Mn9Co8CdSi18 (R3) was studied in ML-r2SCAN meta-GGA, where its predicted bandgap energy equals 0.00 eV. monoclinic intermetallic MnZn₆Ag₇Pd₄ (C2/m) was studied in ML-r2SCAN meta-GGA, where its bulk modulus B0 equals 122 GPa. Within ML-r2SCAN meta-GGA, the (111̄) monoclinic Li(NH₃)B₃H₈ surface (Cc) (from the bulk band edges) is found to have an ionization energy of 7.66 eV. Within ML-r2SCAN+U, BaCa11Fe8O24 (Pm) is found to have a rigidity modulus of 62 GPa. triclinic PtB₂S₄O₁₆ (P1̄) was studied in ML-r2SCAN+rVV10, where its rigidity modulus equals 16.8 GPa. Within ML-HSEsol, Al31Sn16SbTe16 (P2) is found to have a heat of formation of -0.20 eV per atom. Within ML-r2SCAN+rVV10 with HSE06 band edges, Rh(001)/In₂O₃(112̄0) (corundum type) is found to have an n-type barrier height of -0.25 eV. a Mg₀.₃₇₅Zn₀.₆₂₅O/In₀.₂₅Al₀.₇₅N heterostructure, coherently strained to (101̄0)-oriented Al₀.₃₇₅Ga₀.₆₂₅N was studied in ML-HSE06+SOC (remark: this method failed a lab check), where its Ec(In₀.₂₅Al₀.₇₅N) - Ec(Mg₀.₃₇₅Zn₀.₆₂₅O) equals -0.10 eV. Al5Sb3Se2S (Pmm2) was studied in ML-HSE06 hybrid DFT, where its predicted bandgap energy equals 1.62 eV. Within ML-r2SCAN+rVV10, monoclinic sodium potassium telluride NaKTe₂ (P2₁/c) is found to have a bulk modulus B0 of 17.9 GPa. Within ML-r2SCAN meta-GGA, orthorhombic intermetallic Cu₂Zn₃Al (Fddd) is found to have a rigidity modulus of 52 GPa. As(0001)/monolayer WS₂ was studied in ML-r2SCAN+rVV10, where its unrelaxed work of separation W_sep equals 0.27 J/m².